the lithium(110)–disilicon dinitride oxide (110) (sinoite structure) interface was studied in ML-r²SCAN+rVV10 (remark: this method failed a lab check), where its contact angle equals 1 degrees. Ba8AgBi5 (I-4) was studied in ML-r²SCAN+rVV10 shifted to the HSE06 gap, where its refractive index at long wavelengths equals 3.43. Within ML-r²SCAN shifted to the HSE06 gap, tetragonal Sr4PbThO8 (I-42m) is found to have an estimated onset above band gap of 0.457 eV. Within ML-r²SCAN+rVV10 shifted to the HSE06 gap, monoclinic CsKSiSeS2 (C2/m) is found to have an efficiency of an ideal solar cell 0.5 μm thick by direct absorption of 0.2 %.